* tetragonal BiGa2Ba5 (I4/mcm, tetragonal): ML-r2SCAN meta-GGA shear modulus 11.8 GPa
* TaN-terminated TaN (10−11) (tungsten carbide type)/K (110) interface: ML-r²SCAN+rVV10 (remark: this method failed a lab check) separation work 0.90 J/m2
* monoclinic Al2Ag2TeS3 (C2, monoclinic), H interstitial, at the chemical potential limit most favorable to the defect: ML-r²SCAN with HSE06 band edges (remark: further charges may be stable) formation energy with the Fermi level at midgap 1.57 eV
* K4HSb2Cl12 (Cmcm): ML-r²SCAN+rVV10 Drude plasma frequency 1.11 eV
* TiCuAuIn (I-4m2), (112) surface: ML-r2SCAN meta-GGA surface formation energy 1.20 J/m2
* Sc dissolved in Mo at 600 K: ML-r2SCAN meta-GGA ΔG_seg (bulk → GB) -0.52 eV
* orthorhombic Zr2TiC9 (Imm2, orthorhombic): ML-r2SCAN meta-GGA predicted E_gap 0.00 eV
* I-42d ZnSiAs2(110) on R-3m Sb2Te3(0001): ML-r²SCAN+rVV10 with HSE06 band edges valence band step from Sb2Te3 to ZnSiAs2 -0.18 eV